Machine-learning estimates, not calculations

Within ML-estimated r2SCAN+rVV10, a film of cubic Al(100) on orthorhombic PdGe(011) is found to have a W_sep of 2 J m-2.
a film of tetragonal Sn(100) on cubic CuI(110) was studied in ML-estimated r2SCAN+rVV10 (remark: this method failed a lab check: work of separation), where its W_sep equals 0.5 J m-2.
a film of cubic C(111) on rhombohedral Bi2Te3(0001) was studied in ML-estimated r2SCAN+rVV10, where its W_sep equals 1 J m-2.
Within ML-estimated r2SCAN+rVV10, Cd(0001) in contact with Sr-terminated orthorhombic perovskite-structured SrZrO3(101) (remark: this method failed a lab check: a work of adhesion's change between two substrates) is found to have a W_sep of 0.7 J m-2.
Within ML-estimated r2SCAN+rVV10, Fm-3m LuS(100) on P-43m Cu3TaS4(100) (remark: this method failed a lab check: work of separation) is found to have a W_sep of 1.5 J m-2.
a film of hexagonal WN(10-10) on cubic LiCl(100) was studied in ML-estimated r2SCAN+rVV10 (remark: this method failed a lab check: work of separation), where its W_sep equals 0.3 J m-2.
Within ML-estimated r2SCAN+rVV10, a film of cubic Cr(111) on cubic FeNi3(111) is found to have a W_sep of 4.2 J m-2.
Within ML-estimated r2SCAN+rVV10, a film of cubic FeNi3(100) on cubic Ni3Si(110) is found to have a W_sep of 4.9 J m-2.
NiAl(110) in contact with TiO2(101) (anatase type) was studied in ML-estimated r2SCAN+rVV10 (remark: this method failed a lab check: a work of adhesion's change between two substrates), where its W_sep equals 0.9 J m-2.
Within ML-estimated r2SCAN+rVV10, I4/mmm Y2BiO2(001) on Pnma CaZrO3(001) (remark: this method failed a lab check: work of separation) is found to have a W_sep of 1.4 J m-2.
P63/mmc Ho(0001) on Im-3m Nb(110) was studied in ML-estimated r2SCAN+rVV10, where its W_sep equals 3.3 J m-2.
Within ML-estimated r2SCAN+rVV10, a film of cubic CsBr(110) on cubic CdS(110) is found to have a W_sep of 0.5 J m-2.
Al3Sc(111) on Si-ended Mo5Si3(110) (W5Si3 structure) was studied in ML-estimated r2SCAN+rVV10 (remark: this method has passed no lab check, and failed one on pairs that react), where its W_sep equals 2.4 J m-2.
Within ML-estimated r2SCAN+rVV10, a film of cubic Pt(110) on monoclinic Ga2Se3(010) (remark: this method failed a lab check: work of separation) is found to have a W_sep of 2.2 J m-2.
a film of TaN(10-10) [P-62m] on hexagonal Tl(10-10) was studied in ML-estimated r2SCAN+rVV10, where its W_sep equals 2 J m-2.
Fm-3m Pt(110) on P-4m2 HgCdTe2(112) [zincblende (110)] was studied in ML-estimated r2SCAN+rVV10 (remark: this method failed a lab check: work of separation), where its W_sep equals 2.2 J m-2.